Estimates, from a fitted model

compound | ML-estimated band gap E_g [electronvolts]
Cs<sub>0.9</sub>Rb<sub>2.1</sub>LaBr<sub>6</sub>: 5.2
ScBeCuS<sub>3</sub> (No. 63): 1.9
MoH2O3F2 (Pmn21): 4.1
Sr<sub>0.1</sub>Ba<sub>1.712</sub>H<sub>2.618</sub>Br: 3.1
Mg<sub>0.7</sub>Hg<sub>0.3</sub>Ga<sub>2</sub>Se<sub>4</sub>: 2.4
Cs<sub>5</sub>FeSe<sub>4</sub>: 1.6
Zn<sub>2.94</sub>Cd<sub>0.06</sub>P<sub>2</sub> (No. 137): 1.3
Ag<sub>3</sub>AsSe<sub>4</sub> (No. 121): 0.9
Cu2HgSn0.6As0.4Se4: 0.65
Ga<sub>1.4</sub>In<sub>0.6</sub>O<sub>3</sub>: 4.0
Li<sub>1.9</sub>Ag<sub>0.1</sub>S: 3.7
LaZnBr<sub>3</sub>Cl<sub>2</sub>: 5.1
Cd<sub>8</sub>S<sub>0.9</sub>Se<sub>2.1</sub>: 0.51
Al<sub>4</sub>SnSe<sub>7</sub>: 2.9
La<sub>2</sub>S<sub>0.1</sub>Se<sub>2.9</sub>: 2.0
EuMnOTe: 1.6
Ba<sub>2</sub>EuFe<sub>3</sub>Pb<sub>2</sub>O<sub>8</sub>: 1.3
Li<sub>1.02</sub>Co<sub>0.25</sub>Mn<sub>0.75</sub>O<sub>2</sub>: 1.7
Nd(GaS2)3: 2.7
Cs0.02K0.98ReO4: 4.5
NaY<sub>0.99</sub>Ga<sub>0.01</sub>SiS<sub>4</sub>: 3.6
GeSe<sub>2</sub>O<sub>5</sub> (No. 14): 4.7
As<sub>2</sub>Au<sub>3</sub>O<sub>8</sub>: 2.1
Y2FeSbO6: 1.7
As<sub>0.26</sub>In<sub>1.72</sub>S<sub>2.95</sub>Se<sub>0.05</sub>: 2.2
Li<sub>0.96</sub>Rb<sub>0.04</sub>SbS<sub>2</sub>O<sub>8</sub>: 4.7
Ga<sub>3</sub>Ge<sub>4</sub>P<sub>3</sub>Se<sub>4</sub>: 1.5
CsBr0.4I0.6: 6.2
Br<sub>6</sub>Sn<sub>4</sub>Se: 2.5
Zn<sub>0.44</sub>Hg<sub>0.56</sub>Te (No. 160): 0.52
Ru0.05Os0.95Sb2: 0.26
Li<sub>2</sub>GeTe<sub>3</sub>: 0.78